Calculated results with some random noise added

According to approximate HSE06, a nearest-neighbor pair of an extra, interstitial Cu atom and La at a Hf site in monoclinic HfO2 (space group P21/c) has a reaction energy gain for La_Hf(-1) + Cu_i(-1) → La_Hf–Cu_i(-2) of -0.35 eV.